Machine-learning estimates, not calculations

surrogate r2SCAN+rVV10 gives orthorhombic RuGa2(010) on top of rhombohedral BaGeF6(11-20) a work of separation of 0.4 J/m².